Within ML-r2SCAN+rVV10, BaPbCu₂SnTe₄ in F222, #22 is found to have an estimated band gap Eg of 0.5 eV.
Within ML-r²SCAN, V3Y2 in Fddd is found to have an estimated band gap Eg of 0.0 eV.
AuCrFe₁₁ in Imm2, #44 was studied in ML-r²SCAN, where its estimated band gap Eg equals 0.0 eV.
Within ML-r²SCAN, RhSbAs in P2₁3, #198 is found to have an estimated band gap Eg of 0.0 eV.
Within ML-r²SCAN, KTe₃O₆F in R3̄, #148 is found to have an estimated band gap Eg of 3.7 eV.
Nb₃TeBr₄Cl₃ in P3m1, #156 was studied in ML-r2SCAN+rVV10, where its estimated band gap Eg equals 1.0 eV.
Within ML-r2SCAN+rVV10, ordered Zr₃Al₀.₅Ga₃.₅N₈ in Cmm2, #35 is found to have an estimated band gap Eg of 1.7 eV.
Rh₂Pt₉Au in P4/mmm, #123 was studied in ML-r²SCAN, where its estimated band gap Eg equals 0.0 eV.
Within ML-r²SCAN, Be7MgAl8Ge8N24 in P1 is found to have an estimated band gap Eg of 4.3 eV.
Within ML-r²SCAN, Co₂Pd₆Cu in Fmmm, #69 is found to have an estimated band gap Eg of 0.0 eV.
Within ML-r²SCAN, Fe₃Au in Pmmn, #59 is found to have an estimated band gap Eg of 0.0 eV.
Within ML-r²SCAN, NaInSe₂ in Fd3̄m, #227 is found to have an estimated band gap Eg of 1.5 eV.